{"formula": "LiVMoSeO8", "sg": "P-3m1, trigonal", "xc": "ML-HSE", "estimated band gap [eV]": 3.02}
{"formula": "CaCu2SnO4", "sg": "P-31c, trigonal", "case": "neutral copper monovacancy, Cu-rich limit", "xc": "ML-r²SCAN", "energy of formation [eV]": 0.96}